Machine-learning estimates, not calculations

When the TiN(001)/B-terminated aluminium diboride-type TiB₂(0001) interface is calculated with surrogate r²SCAN+rVV10 (remark: this method has passed no lab check, and failed one on pairs that react), the work of separation is 2.77 J/m².

When PtTe(0001) (R3̄m) grown on InGaO₃(0001) (P6₃/mmc) is calculated with surrogate r²SCAN+rVV10 (remark: this method failed a lab check: work of separation), the work of separation is 0.36 J/m².

When Pa-3 SrN2O6(100) on Pnma MoO3(100) is calculated with surrogate r²SCAN+rVV10, the work of separation is 0.23 J/m².

When R-3c AlF3(01-12) on Pca21 HfO2(110) is calculated with surrogate r²SCAN+rVV10, the work of separation is 1.15 J/m².

When CuAl(001) (C2/m) grown on Pt(110) (Fm3̄m) is calculated with surrogate r²SCAN+rVV10, the work of separation is 5.16 J/m².

We ran surrogate r²SCAN+rVV10 on P-6m2 TaN(10-10) on Cmcm CaTi2O4(001) and found that its work of separation is 2.14 J/m².

We ran surrogate r²SCAN+rVV10 on I4/mmm Th2N2Te(101) on I4/mcm BaTe2(112) and found that its work of separation is 0.83 J/m².

We ran surrogate r²SCAN+rVV10 on Pt₃Si(111̄) (C2/m) grown on SrV₂O₆(001) (Pnma) (remark: this method failed a lab check: work of separation) and found that its work of separation is 0.97 J/m².

When TiB₂(0001) (P6/mmm) grown on Ta₂C(0001) (P3̄m1) is calculated with surrogate r²SCAN+rVV10, the work of separation is 7.75 J/m².

When Ti₅Te₄(110) (I4/m) grown on Pd₂Si(112̄1) (P6̄2m) is calculated with surrogate r²SCAN+rVV10, the work of separation is 1.4 J/m².

When NiSi(001) (Pnma) grown on BaZnOS(110) (Cmcm) is calculated with surrogate r²SCAN+rVV10 (remark: this method failed a lab check: work of separation), the work of separation is 1.92 J/m².

We ran surrogate r²SCAN+rVV10 on Cu₂SnS₃(010) (Cc) grown on La₂Zr₂O₇(110) (Fd3̄m) and found that its work of separation is 0.96 J/m².

When IrSi(010) (Pnma) grown on Ho(0001) (P6₃/mmc) is calculated with surrogate r²SCAN+rVV10, the work of separation is 4.03 J/m².

When GaN(110) (F4̄3m) grown on SiC₂N₄(100) (Pn3̄m) is calculated with surrogate r²SCAN+rVV10, the work of separation is 1.2 J/m².

When LiH(100) (Fm3̄m) grown on Ag₃PS₄(010) (Pmn2₁) is calculated with surrogate r²SCAN+rVV10, the work of separation is 0.4 J/m².

When NiAl(110) on Al2O3(0001) (corundum structure) is calculated with surrogate r²SCAN+rVV10 (remark: this method failed a lab check: a work of adhesion's change between two substrates), the work of separation is 1.34 J/m².